Machine-learning estimates, not calculations

With ML-r2SCAN, we obtain for mobile interstitial Ta in charge state +3 in CaF2 (fluorite-type) a migration energy of 2.46 eV. With ML-estimated HSE06, we obtain for the interstitial Pd atom [0] in WS2 (P63/mmc) (bulk 2H) a hopping barrier for long-range diffusion of 0.83 eV. Calculations on the +2 state of interstitial He in MgO (rock-salt) with estimated r2SCAN yield an activation energy for migration of 1.01 eV. Calculations on Mg interstitial in the +2 charge state in ZnTe (F-43m) (zinc-blende) with ML-estimated r2SCAN yield an energy barrier for diffusion (excluding formation) of 0.74 eV.